1. Sr$_6$LaHg$_3$BiAu$_{10}$ (Pmmm): ML-DFT (r2SCAN) formation energy -0.7 eV per atom
2. SrSc$_2$O$_3$(OF)$_2$·9H$_2$O (P-1): ML-r2SCAN+U+rVV10 formation energy -1.8 eV per atom
3. HfTbCN (P-3m1): ML-DFT (r2SCAN) formation energy -1.4 eV per atom
4. Ag$_3$Be$_3$Zn$_2$Si (P-62m): ML-DFT (r2SCAN) formation energy 0.1 eV per atom
5. Sc$_4$As$_2$PSe (P2/m): ML-DFT (r2SCAN) formation energy -1.7 eV per atom
6. Cs$_2$PbS$_3$ (P-1): ML-DFT (r2SCAN) formation energy -1.0 eV per atom
7. NdNbGe$_3$ (P6$_3$/mmc): ML-DFT (r2SCAN) formation energy -0.6 eV per atom
8. Ag$_3$CrF$_7$ (Cm): ML-r2SCAN+U formation energy -1.9 eV per atom